Calculated results with some random noise added

The Al_Si substitutional defect adjacent to a single Mg atom replacing Si in 4H-SiC was studied in approximate HSE06, where its 0/-1 thermodynamic level (from VBM) equals 0.47 eV.

The first-neighbour pair formed by the Y-on-Al substitution and a vacant O site in sapphire (Al2O3) was studied in approximate HSE06 (remark: a lower state of Y_Al–v_O(+3) may be missing), where its transition level above valence band (+3/+2) equals 0.47 eV.

The Mg_Ga-V_Ga complex in β-Ga2O3 was studied in approximate HSE06 (remark: Mg_Ga–v_Ga(+1) can rearrange into a lower defect; the host may rearrange around Mg_Ga–v_Ga(+1); Mg_Ga–v_Ga(-1) has rearranged away from the named sites; Mg_Ga–v_Ga can rearrange into a lower defect), where its energy of the +1/-1 transition above the valence band top equals 1.81 eV.

Within approximate HSE06, a complex of substitutional Sr on the Hf sublattice and Ti substituting for Hf in polar orthorhombic HfO2 is found to have a transition level above valence band (-2/-3) of 4.23 eV.

The Ge_Si-H_i complex in β-Si3N4 was studied in approximate HSE06 (remark: some electrons of Ge_Si–H_i(-3) may be the host's own), where its -1/-3 level relative to the VBM equals 6.27 eV.

Within approximate HSE06, P in place of one Si atom beside a C_N substitution in sinoite (Si2N2O) is found to have a transition level above valence band (+1/0) of 1.14 eV.

Ge at a Zr site paired with Ge in place of one Zr atom in monoclinic ZrO2 (space group P21/c) was studied in approximate HSE06, where its transition level above valence band (0/-2) equals 3.37 eV.

Within approximate HSE06, the Mg_Ga-P_N pair in wurtzite GaN (remark: Mg_Ga–P_N can rearrange into a lower defect) is found to have a ε(0/-1) above the valence band maximum of 1.33 eV.

An extra Na atom between lattice sites immediately neighbouring substitutional C on the O site in α-quartz SiO2 was studied in approximate HSE06, where its (0/-1) level measured from the valence band maximum equals 4.23 eV.

Substitutional S on the Ge site with Ga on the Ge sublattice as its nearest neighbour in diamond-cubic Ge (space group Fd-3m) was studied in approximate HSE06, where its 0/-1 ionization level above the VBM equals 0.82 eV.

A Zn atom occupying a Cu site in Cu2O (space group Pn-3m) was studied in approximate HSE06, where its ε(+1/0) − E_V equals 1.63 eV.

Within approximate HSE06, the Sn_Ge-V_Ge pair in zinc-blende SiGe (space group F-43m) (an ordered alloy) (remark: Sn_Ge–v_Ge(-1) can rearrange into a lower defect; Sn_Ge–v_Ge(-2) can rearrange into a lower defect) is found to have a -1/-2 thermodynamic level (from VBM) of 1.09 eV.

Within approximate HSE06, the first-neighbour pair formed by substitutional La on the Ca site and La on the Ca sublattice in CaF2 (space group Fm-3m) is found to have a +1/0 level relative to the VBM of 8.36 eV.

Se at a site normally held by Si adjacent to interstitial O in Si-I was studied in approximate HSE06, where its +2/+1 level, VBM-referenced equals 0.48 eV.

A vacancy on the N sublattice directly beside Mg at a site normally held by B in cubic BN was studied in approximate HSE06, where its 0/-1 thermodynamic level (from VBM) equals 4.76 eV.

Within approximate HSE06, the V_S defect directly beside a vacant S site in 2H-WS2 (space group P63/mmc) is found to have a thermodynamic charge transition level (0/-1) from the valence band of 1.24 eV.

Within approximate HSE06, a complex of B replacing a Mg atom and Li substituting for Mg in MgO (space group Fm-3m) (remark: at or just beyond a band edge in HSE06) is found to have a ε(-1/-2) − E_V of 6.18 eV.

Within approximate HSE06, substitutional Ga on the Hf site immediately neighbouring W on the Hf sublattice in HfZrO4 (space group Pc) (an ordered alloy) (remark: a level of Ga_Hf–W_Hf may be missing) is found to have a thermodynamic +2/+1 level above the valence band of 0.7 eV.

Within approximate HSE06, Sn on Ga's site next to W on In's site in InGaZnO4 (space group P2/m) (an ordered alloy) (remark: Sn_Ga–W_In(+3) can rearrange into a lower defect; Sn_Ga–W_In(+2) can rearrange into a lower defect) is found to have a ε(+3/+2) above the valence band maximum of 2.28 eV.

Within approximate HSE06, the Zn_Al substitutional defect paired with a vacancy on the N sublattice at nearest-neighbour distance in wurtzite AlN is found to have an energy of the +2/+1 transition above the valence band top of 1.54 eV.

As replacing a Ge atom paired with As at a Ge site in rutile GeO2 was studied in approximate HSE06 (remark: at or just beyond a band edge in HSE06), where its 0/-2 level, VBM-referenced equals 4.65 eV.

An empty O lattice site adjacent to Si occupying one Hf site in hafnon, HfSiO4 was studied in approximate HSE06, where its -1/-2 charge-state transition energy above the VBM equals 4.82 eV.

O at a P site paired with a S_P substitution in zinc-blende InP was studied in approximate HSE06 (remark: the host may rearrange around O_P–S_P(0)), where its transition level above valence band (+2/0) equals 0.71 eV.

Within approximate HSE06, the nearest-neighbour pair of Cu occupying one Zn site and Zn at an interstitial site in zincite (ZnO) (remark: Cu_Zn–Zn_i(+2) has rearranged away from the named sites) is found to have a +2/+1 level relative to the VBM of 0.76 eV.

Within approximate HSE06, oxygen in place of one phosphorus atom beside nitrogen substituting for phosphorus in zinc-blende GaP is found to have a transition level above valence band (+1/0) of 0.9 eV.